Surrogate-model predictions

[surrogate r2SCAN+rVV10] rhombohedral CrGeTe3 (0001) grown on cubic BaF2 (111): work of interfacial separation = 0.2 J/m^2
[surrogate r2SCAN+rVV10] orthorhombic MgGeN2 (120) grown on monoclinic BiVO4 (110): work of interfacial separation = 1.5 J/m^2
[surrogate r2SCAN+rVV10] cubic LaPd3 (110) grown on hexagonal NbB2 (0001): work of interfacial separation = 4.1 J/m^2
[surrogate r2SCAN+rVV10] orthorhombic BiInO3 (010) grown on rhombohedral RbNdSe2 (10-14): work of interfacial separation = 0.8 J/m^2
[surrogate r2SCAN+rVV10] tetragonal Mo5Ge3 (110) grown on cubic CsPbF3 (110) (remark: this method failed a lab check: work of separation): work of interfacial separation = 1 J/m^2
[surrogate r2SCAN+rVV10] hexagonal Ta2GaC (0001) grown on cubic YMg (110): work of interfacial separation = 3.4 J/m^2
[surrogate r2SCAN+rVV10] hexagonal GaN (0001)A grown on trigonal HfS2 (0001): work of interfacial separation = 1.2 J/m^2
[surrogate r2SCAN+rVV10] orthorhombic Te2SO7 (010) grown on cubic PbTiO3 (100): work of interfacial separation = 0.2 J/m^2
[surrogate r2SCAN+rVV10] P63/mmc AuSn(10-11) on Fm-3m Ni(110): work of interfacial separation = 3.2 J/m^2
[surrogate r2SCAN+rVV10] monoclinic HfTe3 (001) grown on orthorhombic ZrPtGe (100): work of interfacial separation = 2.3 J/m^2
[surrogate r2SCAN+rVV10] Fm-3m Au(110) on P-3m1 HfS2(0001) (remark: this method failed a lab check: work of separation): work of interfacial separation = 0.7 J/m^2
[surrogate r2SCAN+rVV10] TiN(001) on Ti-ended Ti2SnC(0001) (211 MAX structure) (remark: this method has passed no lab check, and failed one on pairs that react): work of separation (WoS) = 3 J/m^2
[surrogate r2SCAN+rVV10] fcc Rh (110) grown on cubic PtSn2 (110): work of interfacial separation = 3.4 J/m^2
[surrogate r2SCAN+rVV10] rhombohedral Zr3O (0001) grown on α-Al (100): work of interfacial separation = 3.8 J/m^2
[surrogate r2SCAN+rVV10] monoclinic CuAl (10-1) grown on tetragonal Hf3Ge (100): work of interfacial separation = 3.5 J/m^2
[surrogate r2SCAN+rVV10] hexagonal TiB2 (0001) grown on tetragonal CdZnTe2 (100) [zincblende (110)] (remark: this method failed a lab check: work of separation): work of interfacial separation = 2.5 J/m^2
[surrogate r2SCAN+rVV10] hexagonal AlB2 (10-11) grown on rock-salt InTe (111): work of interfacial separation = 1 J/m^2
[surrogate r2SCAN+rVV10] cubic YB12 (100) grown on α-Ta (100): work of interfacial separation = 5.5 J/m^2
[surrogate r2SCAN+rVV10] perovskite Ti3AlN (100) grown on hexagonal V2AlC (0001): work of interfacial separation = 4.1 J/m^2
[surrogate r2SCAN+rVV10] orthorhombic GeSe (100) grown on tetragonal FeF2 (101): work of interfacial separation = 0.5 J/m^2
[surrogate r2SCAN+rVV10] P-31m Ta2N(10-10) on R-3 MgPdF6(01-12) (remark: this method failed a lab check: work of separation): work of interfacial separation = 6 J/m^2
[surrogate r2SCAN+rVV10] α-Al (100) grown on tetragonal Hf3Si2 (100): work of interfacial separation = 3.2 J/m^2
[surrogate r2SCAN+rVV10] trigonal Ta2C (01-11) grown on face-centered cubic Ag (111): work of interfacial separation = 2.4 J/m^2
[surrogate r2SCAN+rVV10] bcc Mo (100) grown on orthorhombic MgTi2O5 (110) (remark: this method failed a lab check: work of separation): work of interfacial separation = 2.1 J/m^2